A fitted model's guesses (not simulated directly)

| Formula | Symmetry | Theory | Electron effective mass m* [m_e] |
|---|---|---|---|
| K9Hg5TlTe5 | I-4 | ML-r2SCAN+rVV10 | 0.95 |
| Na2SrSbH | Cmcm | ML-DFT (r2SCAN) | 0.48 |
| Sr3VO5 | P1 | ML-DFT (r2SCAN) | 9.0 |
| Li3Al3SiTe4Se4 | P2 | ML-r2SCAN+rVV10 | 0.63 |
| alpha-lithium zirconium phosphate | - | ML-DFT (r2SCAN) | 6.8 |
| Ca23ThHfW7O48 | P-1 | ML-DFT (r2SCAN) | 2.32 |
| HgMoSe2 | R3m | ML-r2SCAN+rVV10 | 0.44 |
| Sr2ZnCoO4 | P21/c | ML-r2SCAN+U | 0.45 |